Formula  Method  Density [g/cm³]
amorphous Sb26Ge23S51  an ML model of a learned potential  3.90
amorphous Al66Sb29Y5 oxide  an ML model of a learned potential  3.78
amorphous Ta$_{0.39}$Si$_{0.33}$Sc$_{0.21}$Ti$_{0.07}$O$_{1.32}$N$_{0.513}$  an ML model of a learned potential  5.24
amorphous Ge$_{12}$Sb$_{25}$S$_{63}$  an ML model of a learned potential  3.46
amorphous (SiO$_2$)$_{0.76}$(La$_2$O$_3$)$_{0.17}$(SrO)$_{0.07}$  an ML model of a learned potential  3.67
amorphous Ga$_4$As$_{21}$Se$_{75}$  an ML model of a learned potential  4.24
amorphous As$_{29}$Sb$_{19}$Se$_{20}$S$_{32}$  an ML model of a learned potential  4.07
amorphous Y49Si39Ta12 oxide  an ML model of a learned potential  4.57
amorphous Si$_{0.62}$Mg$_{0.38}$O$_{1.433}$N$_{0.125}$  an ML model of a learned potential  2.56
amorphous Si$_{0.44}$Al$_{0.39}$Y$_{0.17}$O$_{1.067}$N$_{0.436}$  an ML model of a learned potential  3.28
amorphous Si$_{0.52}$Y$_{0.38}$Ti$_{0.1}$O$_{0.962}$N$_{0.565}$  an ML model of a learned potential  3.88
amorphous Ge31Se57Te12  an ML model of a learned potential  4.20
amorphous Ge$_{13}$Sb$_{35}$Se$_{52}$  an ML model of a learned potential  5.06
amorphous (SiO$_2$)$_{0.964}$(Sc$_2$O$_3$)$_{0.036}$  an ML model of a learned potential  2.24
amorphous Ga$_{24}$As$_{16}$S$_{60}$  an ML model of a learned potential  3.15
amorphous Ti60Si40 oxynitride with 28% N  an ML model of a learned potential  3.60
amorphous Si$_{0.62}$Sr$_{0.25}$Ti$_{0.13}$O$_{1.065}$N$_{0.457}$  an ML model of a learned potential  3.26
amorphous Y49Sc24Mg20Sr7 oxynitride with 34% N  an ML model of a learned potential  4.35
amorphous Ge$_{28}$Sb$_{15}$Te$_{28}$Se$_{29}$  an ML model of a learned potential  5.14
amorphous Si50Al39Mg11 oxide  an ML model of a learned potential  2.49
amorphous Y$_{0.38}$Si$_{0.36}$Al$_{0.26}$O$_{1.004}$N$_{0.451}$  an ML model of a learned potential  3.88
amorphous (TiO$_2$)$_{0.798}$(La$_2$O$_3$)$_{0.093}$(SiO$_2$)$_{0.109}$  an ML model of a learned potential  4.61
amorphous (SiO$_2$)$_{0.708}$(Al$_2$O$_3$)$_{0.242}$(SrO)$_{0.05}$  an ML model of a learned potential  2.49
amorphous As73La27 oxide  an ML model of a learned potential  4.40